crystal & symmetry & case & theory & electron work function [eV] \\
\hline
(221) PdPtNb6 surface & Pm-3 & - & ML-DFT-r2SCAN & 3.9 \\
Cu2NbO3 & Immm & (105) surface & ML-r²SCAN+rVV10 & 4.4 \\